Values estimated by a neural network for materials that may not exist (not simulated directly)

| Crystal | Functional | Remark | Interfacial work of separation [J/m²] |
|---|---|---|---|
| I4/mcm Fe2B(001) on Pmmn CuTe(001) | ML-r²SCAN+rVV10 | this method failed a lab check | 1.33 |
| film of cubic CoSi(111) on orthorhombic ZnSiN2(010) | ML-r²SCAN+rVV10 | this method failed a lab check | 2.54 |
| I-4 ZnAl2Se4(001) on Aem2 Bi2TeO5(100) | ML-r²SCAN+rVV10 | this method failed a lab check | 0.82 |
| film of MgCu2-type YNi2(100) on hexagonal WB2(10-12) | ML-r²SCAN+rVV10 | this method failed a lab check | 3.97 |
| film of antifluorite K2S(111) on rhombohedral ZnSnF6(01-12) | ML-r²SCAN+rVV10 | this method failed a lab check | 0.30 |
| film of hexagonal close-packed Os(10-10) on orthorhombic Zn2SnO4(011) [spinel (111)] | ML-r²SCAN+rVV10 | this method failed a lab check | 2.10 |
| film of tetragonal Si3Ge(112) [diamond structure (110)] on rhombohedral KErS2(0001) | ML-r²SCAN+rVV10 | this method failed a lab check | 0.34 |
| film of hexagonal perovskite Ba5Ta4O15(0001) on D03 LaMg3(111) | ML-r²SCAN+rVV10 | this method failed a lab check | 1.46 |
| film of L12 Ni3Si(111) on orthorhombic Pb3O4(100) | ML-r²SCAN+rVV10 | this method failed a lab check | 1.83 |
| Fm-3m AgBr(100) on P-42m AgIn5Se8(001) | ML-r²SCAN+rVV10 | this method failed a lab check | 0.49 |
| film of cubic CoAl(110) on full-Heusler Co2FeGa(100), coincidence cell 2 | ML-r²SCAN+rVV10 | this method failed a lab check | 4.66 |
| film of orthorhombic Pd3B(001) on orthorhombic MoP2(021) | ML-r²SCAN+rVV10 | this method failed a lab check | 2.74 |
| film of monoclinic InGa3N4(010) [wurtzite (11-20)] on cubic KZnF3(110) | ML-r²SCAN+rVV10 | this method failed a lab check | 1.37 |
| P2/c ScNbO4(110) on Fm-3m Al(110), fit 2 | ML-r²SCAN+rVV10 | this method failed a lab check | 1.36 |
| P6422 TaSi2(10-10) on P42/mnm TiO2(110) | ML-r²SCAN+rVV10 | this method failed a lab check | 1.78 |
| Pnma NdScO3(001) on P-4m2 InGaAs2(100) [zincblende (110)] | ML-r²SCAN+rVV10 | this method failed a lab check | 1.34 |